Estimated by a model fitted to DFT

Formula	Functional	Remark	Result
Pm-3m RuAl(110)/I4/mmm CaO2(001) interface	surrogate r2SCAN+rVV10	this method failed a lab check: work of separation	ideal work of separation (W_sep) 5.63 J/m2
Fd-3m LaMg2(100)/I-4 BPO4(100) interface	surrogate r2SCAN+rVV10	this method failed a lab check: work of separation	ideal work of separation (W_sep) 0.89 J/m2
Pnnm CrB4(101)/Pnma PtGe(001) interface	surrogate r2SCAN+rVV10	-	ideal work of separation (W_sep) 2.37 J/m2
C2/m SrBi2O4(100) on Pnma SnS(100)	surrogate r2SCAN+rVV10	-	ideal work of separation (W_sep) 0.33 J/m2
R3c BiAlO3(11-20)/R-3c NdAlO3(10-14) interface	surrogate r2SCAN+rVV10	-	ideal work of separation (W_sep) 3.38 J/m2
Bi(0001) on TiSi-ended Ti5Si3(0001) (Mn5Si3 structure)	surrogate r2SCAN+rVV10	this method has passed no lab check, and failed one on pairs that react	separation work 1.22 J/m2
Pm-3m NiAl(110) on P63/mcm Sc5Si3(0001)	surrogate r2SCAN+rVV10	-	ideal work of separation (W_sep) 2.49 J/m2
Pnma PtSi(100)/P-3m1 BaMg2Sb2(10-11) interface	surrogate r2SCAN+rVV10	this method failed a lab check: work of separation	ideal work of separation (W_sep) 1.31 J/m2
P-4m2 InGaSb2(100) [zincblende (110)]/Pnma Sr2Si(100) interface	surrogate r2SCAN+rVV10	-	ideal work of separation (W_sep) 1.12 J/m2
R-3m RbSmSe2(0001)/P63/mmc BN(0001) interface	surrogate r2SCAN+rVV10	-	ideal work of separation (W_sep) 0.2 J/m2
Ce(001) on Ti-ended Ti3SiC2(0001) (312 MAX structure)	surrogate r2SCAN+rVV10	this method has passed no lab check, and failed one on pairs that react	separation work 2.81 J/m2
Immm V3B4(112)/P-3m1 MgO2H2(0001) interface	surrogate r2SCAN+rVV10	this method failed a lab check: work of separation	ideal work of separation (W_sep) 0.45 J/m2
Pm-3m ThTe(100)/P63/mmc Co(10-11) interface	surrogate r2SCAN+rVV10	-	ideal work of separation (W_sep) 4.17 J/m2
Fm-3m Co(100)/Fm-3m LaP(100) interface	surrogate r2SCAN+rVV10	this method failed a lab check: work of separation	ideal work of separation (W_sep) 2.22 J/m2
P4/mmm CoPt(100)/Fd-3m Si(100) interface	surrogate r2SCAN+rVV10	this method failed a lab check: work of separation	ideal work of separation (W_sep) 3.96 J/m2
Pnma Cr3C(001) on P-62m Pd2Si(10-10)	surrogate r2SCAN+rVV10	-	ideal work of separation (W_sep) 4.56 J/m2